Neural-network predictions for known or invented materials:

Compound	Space group	Case	Method	Remark	Result
MnNi3	Pm-3m	(111) surface	ML-r2SCAN meta-GGA	-	E_surf 2.2 J m-2
a-Ba3Ge11Se86	-	-	ML-r²SCAN with HSE06's shift	a learned potential made the glass; this method failed a lab check	estimated band gap energy by the Tauc method 1.6 eV
tetragonal TaNbMoMn	#123	-	ML-r2SCAN meta-GGA	-	E_form -0.1 eV per atom
GaTaF6	I4/mmm	(211) surface, from the bulk band edges	ML-r²SCAN+U	-	IP 7.8 eV
P in Cu at 900 K	-	-	ML-r2SCAN meta-GGA	-	grain boundary segregation free energy -0.8 eV
tetragonal FeBaS3	#81	-	ML-r²SCAN and r²SCAN+rVV10	-	ε_inf 9
P63mc BeO(10-10) on P212121 BaGeO3(001)	-	-	ML-r²SCAN+rVV10 with HSE06 band edges	-	valence band step from BaGeO3 to BeO 0.1 eV
cubic KCl(100)/orthorhombic BiGaO3(010) heterointerface	-	-	ML-r²SCAN+rVV10 with HSE06 band edges	-	valence band step from BiGaO3 to KCl -1.7 eV
orthorhombic Mn6Ga5Al	#65	-	ML-r2SCAN meta-GGA	-	E_form -0.2 eV per atom
Ba2TiSe4	Pnma	(001) surface, from the bulk band edges	ML-HSE06 hybrid DFT	-	IP 4.9 eV
tetragonal Rh2Be2Ge	#127	-	ML-r2SCAN meta-GGA	-	estimated E_gap 0.0 eV
CaAl9Sn5	I4mm	(211) surface	ML-r2SCAN meta-GGA	-	E_surf 0.6 J m-2
amorphous 40SiO2·17.4Ga2O3·31SnO2·11.6In2O3	-	-	ML-r²SCAN+rVV10	a learned potential made the glass	Young's modulus E 95 GPa
cubic TmTl(110)/rhombohedral Ba3V2O8(0001) interface	-	-	ML-r²SCAN+rVV10	this method failed a lab check	W_sep 1.1 J m-2
orthorhombic CsKAg2Mn6Te8	#26	-	ML-r²SCAN+rVV10	-	shear modulus μ 10 GPa
K2Cu4Sc4S9	C2/m	-	ML-r2SCAN meta-GGA	-	estimated E_gap 0.9 eV